Machine-learning estimates, not calculations

ML-predicted r²SCAN+rVV10 run on grossite calcium dialuminate (100) on top of cubic lanthanum phosphide (100) finished: work of separation per unit area = 0.76 J m⁻²